# A fitted model's guesses for possibly hypothetical materials (not simulated directly)

Calculations on V(110) on Ga2O3(0001) (corundum structure) with ML-r2SCAN+rVV10 (remark: this method failed a lab check) yield a reversible work per unit area to separate the interface into two free surfaces of 2.55 J/m2.